Approximate values from a learned model for possibly hypothetical materials (not simulated directly)

| Crystal | Space group | Functional | Predicted E_g [eV] |
|---|---|---|---|
| B2CaO6Ti | R-3, No. 148 | ML-GW (G0W0 from r2SCAN) | 5.64 |
| InO | Pnnm | ML-HSE06+D3 | 2.09 |
| GaS3Y | Pnma, No. 62 | ML-GW (G0W0 from r2SCAN) | 3.44 |
| RbSe4Y3 | R-3m, No. 166 | ML-HSE06 | 0.00 |
| hafnium tetrafluoride | Pnma, No. 62 | ML-HSE06 | 8.57 |
| BaClCoO6 | P312, No. 149 | ML-HSE06 | 3.68 |
| B2O3 | Cc | ML-GW (G0W0 from r2SCAN) | 11.26 |
| S5Sc7Zn | Cmcm, No. 63 | ML-HSE06 | 0.00 |
| Rb2BaSn2O6 | I4/mmm | ML-G0W0 with spin-orbit coupling | 3.29 |
| C6H7N2NaO6 | P-1 | ML-HSE06 | 4.05 |
| MnO4Y | P21/c, No. 14 | ML-HSE06 | 2.78 |
| Hf5Ti2SO13 | P2 | ML-HSE06 | 3.20 |
| F6SnTi | P1, No. 1 | ML-HSE06 | 4.45 |
| RaTe3O9 | C2 | ML-GW (G0W0 from r2SCAN) | 4.12 |
| F8Fr2U | Imm2, No. 44 | ML-HSE06 | 4.47 |
| AlCuLa2S5 | Cmc21, No. 36 | ML-GW (G0W0 from HSE06) | 2.08 |
| Ba3NbO9V2 | P-3m1, No. 164 | ML-HSE06 | 1.03 |
| InO4SiY | Pnma, No. 62 | ML-HSE06 | 2.90 |
| KLi2PaS4 | P1 | ML-HSE06 | 2.71 |
| Te4H3KN2O2S | P2/c | ML-HSE06 | 1.75 |
| Mo2CoBr8 | P21 | ML-HSE06 | 2.23 |
| FeO12Si5 | P2, No. 3 | ML-HSE06 | 2.21 |
| ClS13Ti6Y | P3, No. 143 | ML-HSE06+D3 | 1.15 |
| BHMgO5Si | P212121, No. 19 | ML-HSE06 | 7.59 |
| AgAuHf2 | Pmma, No. 51 | ML-HSE06 | 0.00 |
| LiB3Se5 | P212121 | ML-HSE06 | 3.00 |
| In2Lu3NaTe8 | P1, No. 1 | ML-HSE06 | 1.52 |
| Mn3S4 | P-1, No. 2 | ML-HSE06 | 0.56 |
| KBaP | P-62m | ML-GW (G0W0 from r2SCAN) | 1.72 |
| C4H20FO4P | I41/a | ML-HSE06 | 7.93 |
| AuSb3Se2 | Cmmm, No. 65 | ML-HSE06 | 0.00 |
| Cl5HgLiTl2 | Cmc21, No. 36 | ML-HSE06 | 2.97 |